Surrogate-model predictions

With ML-estimated r2SCAN+rVV10, we obtain for rhombohedral Sb₂Te₃(0001)/SiC(110) (F4̄3m) an interface separation energy of 0.7 J m-2.
With ML-estimated r2SCAN+rVV10, we obtain for monoclinic AlNbO₄(201̄)/orthorhombic Bi₂O₂S(021) an interface separation energy of 1.07 J m-2.
Calculations on P-6m2 WN(10-10) on Fm-3m Co2FeAl(110) with ML-estimated r2SCAN+rVV10 yield an interface separation energy of 2.78 J m-2.
Calculations on kesterite Cu₂ZnSnS₄(001)/cubic Cu₃TaSe₄(100) with ML-estimated r2SCAN+rVV10 yield an interface separation energy of 1.14 J m-2.
Calculations on tetragonal SrMoO₄(001)/rhombohedral SrCeN₂(101̄4) with ML-estimated r2SCAN+rVV10 yield an interface separation energy of 1.01 J m-2.
Calculations on B2 TbMg(110)/half-Heusler DyNiSb(110) with ML-estimated r2SCAN+rVV10 (remark: this method failed a lab check: work of separation) yield an interface separation energy of 1.94 J m-2.
With ML-estimated r2SCAN+rVV10, we obtain for orthorhombic CoB(110)/cubic LiZn(100) an interface separation energy of 3.06 J m-2.
Calculations on α2-Ti₃Al(0001)/cubic CaS(100) with ML-estimated r2SCAN+rVV10 (remark: this method failed a lab check: work of separation) yield an interface separation energy of 1.13 J m-2.
Calculations on hexagonal K₃P(101̄0)/trigonal HfSe₂(0001) with ML-estimated r2SCAN+rVV10 yield an interface separation energy of 0.54 J m-2.
Calculations on antiperovskite Ti₃InN(100)/cubic TaC(100) with ML-estimated r2SCAN+rVV10 yield an interface separation energy of 3.04 J m-2.
Calculations on rhombohedral RbTmO₂(0001)/orthorhombic LaYO₃(100) with ML-estimated r2SCAN+rVV10 yield an interface separation energy of 0.26 J m-2.
With ML-estimated r2SCAN+rVV10, we obtain for tetragonal Ti₅Te₄(110)/hexagonal Pd₂Si(112̄1) an interface separation energy of 1.4 J m-2.
Calculations on cubic RuSi(100)/tetragonal Ag₂BaGeS₄(001) with ML-estimated r2SCAN+rVV10 yield an interface separation energy of 1.32 J m-2.
With ML-estimated r2SCAN+rVV10, we obtain for tetragonal SrGa₄(101)/orthorhombic Zr₃AlN(001) an interface separation energy of 2.59 J m-2.
Calculations on antiperovskite Ti₃AlN(100)/P-AuBr(001) with ML-estimated r2SCAN+rVV10 (remark: this method failed a lab check: work of separation) yield an interface separation energy of 1.39 J m-2.
Calculations on hexagonal NbAu₂(101̄0)/tetragonal HfO₂(001) with ML-estimated r2SCAN+rVV10 (remark: this method failed a lab check: work of separation) yield an interface separation energy of 2.2 J m-2.